Machine-learning estimates, not calculations

alpha-Ge, nearest-neighbor pair of a potassium atom at an interstitial site and sulfur replacing a germanium atom | surrogate HSE06 | binding energy (positive if they attract) (S_Ge(0) + K_i(+1) → S_Ge–K_i(+1)) 0.69 eV
monoclinic HfO2, nearest-neighbor pair of an iodine atom occupying an oxygen site and carbon replacing a hafnium atom | ML-HSE06 | binding energy (positive if they attract) (Fermi level at mid-gap) 2.67 eV
α-quartz SiO2, Si monovacancy immediately neighbouring the Sc-on-Si substitution | surrogate HSE06 | binding energy in the neutral charge state 2.88 eV
wurtzite GaN [P63mc], Si on Ga's site next to interstitial Ni | surrogate HSE06 | binding energy (positive if they attract) (Fermi level at the conduction band's bottom) 0.05 eV
monoclinic ZrO2, C on the Zr site paired with a Si atom occupying an O site | estimated HSE06 | binding energy for C_Zr(0) + Si_O(-2) → C_Zr–Si_O(-2) 3.22 eV
rutile GeO2 [P42/mnm], Ca-on-Ge substitution as a nearest neighbour of an empty Ge lattice site | ML-HSE06 | complex binding energy, Ca_Ge(+1) + v_Ge(0) → Ca_Ge–v_Ge(+1) 2.77 eV
beta-Si3N4, substitutional Hf on the Si sublattice next to Sc replacing a Si atom | estimated HSE06 | binding energy of the pair in charge state -1 -0.02 eV
bixbyite Sc2O3, N on O's site next to P on O's site | ML-estimated HSE06 | binding energy (attraction positive) for N_O(-1) + P_O(+3) → N_O–P_O(+2) 2.77 eV
hafnon, HfSiO4, C_O-Cl_O complex | ML-estimated HSE06 | binding energy (positive if they attract) (C_O(-2) + Cl_O(-1) → C_O–Cl_O(-3)) -0.01 eV
InGaZnO4 [P2/m], complex of Be substituting for Zn and a H atom at an interstitial site, an ordered alloy | estimated HSE06 | binding energy at E_F = the conduction band's bottom 0.36 eV
rhombohedral perovskite LaAlO3, P on O's site next to Sb on La's site | ML-estimated HSE06 | binding energy (positive if they attract) (Fermi level at the valence band's top) -2.21 eV
wurtzite ZnO [P63mc], Sb substituting for Zn and F at an interstitial site side by side | estimated HSE06 | charge-neutral pair binding energy 2.78 eV
zinc-blende InP, Cu_i interstitial beside carbon on the phosphorus site | ML-predicted HSE06 | binding energy (positive if they attract) (between neutral defects) 1.93 eV
zinc-blende ZnS, nearest-neighbor pair of substitutional Na on the Zn sublattice and Ga in place of one S atom | ML-predicted HSE06 | reaction energy gain for Ga_S(-1) + Na_Zn(-1) → Ga_S–Na_Zn(-2) -0.78 eV
4H-SiC, S at a C site next to interstitial Cl | ML-estimated HSE06 | binding energy (positive if they attract) (between neutral defects) 2 eV
bixbyite In2O3, complex of substitutional Y on the In sublattice and Zn substituting for In | ML-estimated HSE06 | reaction energy gain for Y_In(0) + Zn_In(0) → Y_In–Zn_In(0) 0.16 eV
HfZrO4 [Pc], Y on Hf's site next to interstitial O, an ordered alloy | estimated HSE06 | equilibrium binding energy at the host's own trapped hole's level 0.55 eV
cubic diamond (C), As on the C sublattice and one Be atom in an interstitial position side by side | ML-HSE06 | binding energy (positive if they attract) (As_C(+1) + Be_i(0) → As_C–Be_i(+1)) 0.21 eV
zircon (ZrSiO4), one Ta atom in place of a host Zr atom paired with a single O atom replacing Zr at nearest-neighbour distance | ML-estimated HSE06 | binding energy when E_F lies at the valence band's top -0.34 eV
zinc-blende GaP, Se replacing a P atom paired with a missing Ga atom | ML-HSE06 | fixed-charge binding energy for Se_P(+1) + v_Ga(-3) → Se_P–v_Ga(-2) 1.75 eV
β-Ga2O3, complex of Nb substituting for Ga and a H_i interstitial | ML-estimated HSE06 | binding energy (positive if they attract) (between neutral defects) 0.12 eV
silicon, Ag_Si-Cr_i pair | ML-predicted HSE06 | binding energy of the pair in charge state +1 1.03 eV
rutile SnO2, Co_i defect directly beside the Mo_Sn substitutional defect | surrogate HSE06 | defect-pair binding energy for Mo_Sn(+1) + Co_i(+2) → Mo_Sn–Co_i(+3) -0.59 eV
θ-Al2O3, Li interstitial beside Al in place of one O atom | surrogate HSE06 | binding energy for all-neutral constituents 3.37 eV